Surrogate-model predictions

We ran ML-estimated HSE06 on O at a site normally held by Hf adjacent to an interstitial Be atom in monoclinic HfO2 in P21/c and found that its binding energy (attraction positive) for O_Hf(0) + Be_i(+2) → O_Hf–Be_i(+2) is 1.37 eV.